ML estimates for real and hypothetical materials (not first-principles results)

Calculations on Mg14NiMnO16 (space group Pmmm) with ML-r2SCAN+U yield a heat of formation of -2.88 eV/atom. With ML-r2SCAN, we obtain for Sr2Pd5Si4 (space group Cmce) a heat of formation of -0.74 eV/atom. With ML-r2SCAN, we obtain for RhPt9Ni5InCa4 (space group P4/mmm) a heat of formation of -0.51 eV/atom. With ML-r2SCAN+U, we obtain for HfCoF6 (space group Immm) a heat of formation of -3.43 eV/atom.